These calculated values have been blurred a little, so none is exact.

Estimated change in n-type Schottky barrier height for substitutional B on Si site 2 of plane 5, with 4 Si nearest neighbors, in sample 10 of an amorphous Ti0.50Si0.50 contact to Si (approximate r2SCAN (Ansatz, on VASP's structure, k points: 4)): 1.1 eV.
The value we adopt for the approximate DFT-r2SCAN diffusivity activation energy E_A of diffusion of the Nb_Ru-V_Ru complex in Ru (ruthenium metal) is 4.75 eV.
The E_b for neutral defects (energy cost of separating the pair) for Ti substituting for Al next to Mg substituting for Al (Ti_Al–Mg_Al) in alpha-aluminum oxide, according to approximate DFT-HSE06, is about 4.26 eV.
For interstitial Sn (Sn_i) diffusion in zircon-type ZrSiO4 (No. 141, q=0), the approximate DFT-r2SCAN upper-bound estimate of the three-dimensional migration energy barrier is about 1.96 eV.
Note that the approximate DFT-HSE06 ΔE (substituting for As in bulk In0.5Ga0.5As, relative to the main interface site) for O_As or O_P at the In0.5Ga0.5As/InP(001) interface (1.43×10¹⁴ per cm²) is 0.13 eV.
For S on C's site next to interstitial O in 4H-SiC (P63mc), we find the approximate DFT-HSE06 E_b for neutral defects (energy cost of separating the pair) to be 1.7 eV.
Approximate DFT-r2SCAN predicts the solute–vacancy binding energy E_b (E_b > 0 for attraction) for Ni migration by the vacancy mechanism in Cu (Fm-3m, fcc, on Cu's site, paired with a vacancy of Cu) to be about -0.02 eV.
For Ga substituting for Al next to Be substituting for Al (Ga_Al–Be_Al) in AlN (aluminum nitride), the approximate DFT-HSE06 E_b for neutral defects (energy cost of separating the pair) is about -0.35 eV.
Evaluating the interface segregation energy with respect to a bulk-like site in Al0.5Ga0.5As for Mn_Al or Mn_Ga at the Al0.5Ga0.5As/GaAs(001) interface (1.56×10¹⁴ per cm²) with approximate DFT-r2SCAN gives about 0.0 eV.
Result for N replacing P at the interface between In0.5Al0.5P and the In0.5Ga0.5P(001) substrate (1.55×10¹⁴ per cm²), approximate DFT-r2SCAN level, ΔE (substituting for P in bulk In0.5Al0.5P, relative to the main interface site): 0.0 eV.
For the E_b for Al_Si⁺ + C_N⁺ → (Al_Si-C_N)²⁺ (energy cost of separating the pair) for C substituting for N next to Al substituting for Si (C_N–Al_Si) in Si2N2O (disilicon dinitride oxide) (No. 36) (remark: the host may rearrange around Al_Si–C_N(+2)), the approximate PBE0 value is about 2.0 eV.
We consider C substituting for O (C_O) in tetragonal rutile stannic oxide (remark: C_O(+4) may not be converged; the host may rearrange around C_O(+4)), for which the approximate DFT-r2SCAN metastable (4+/5+) transition level above the valence band is about 0.5 eV.
For Si in place of Ga or In at the interface of In0.25Ga0.75As on GaAs(001) (1.56×10¹⁴ per cm²), the interface segregation energy with respect to a bulk-like site in GaAs expected from approximate DFT-HSE06 is -0.03 eV.
For a system consisting of Fe in Cu at 450 K, the approximate DFT-r2SCAN lowest site segregation energy ΔE_seg is -0.47 eV.
We report the approximate DFT-HSE06 E_b for neutral defects (energy cost of separating the pair) for O substituting for N next to C substituting for N (O_N–C_N) in beta-silicon nitride (remark: the host may rearrange around O_N(0)) as about 3.03 eV.
